According to ML-r²SCAN+rVV10, P4/mmm TiAl(101) on Pm-3m TbHg(110) (remark: this method failed a lab check) has a work of separation W_sep of 2.6 J/m^2.
According to ML-r²SCAN+rVV10, hexagonal MoSe2 (0001) on rhombohedral KBiS2 (11-20) (remark: this method failed a lab check) has a work of separation W_sep of 0.3 J/m^2.